Estimated by a model fitted to DFT

compound	theory	remark	work of separation [J/m²]
NiAl(110) [Pm-3m] on top of CuGaS2(101) [I-42d]	ML-estimated r²SCAN+rVV10	this method failed a lab check: work of separation	1.27